{"formula": "niobium ruthenium germanide (Nb12RuGe3)", "sg": "Pmmm", "xc": "ML-DFT (r2SCAN)", "interband ε2 (3 eV)": 18.8}
{"formula": "aluminum tungsten nitride (AlWN3)", "sg": "P21/m", "case": "calculated at 300 K", "xc": "ML-DFT (r2SCAN)", "four phonon percent of heat carrying phonons scattering": 3.54}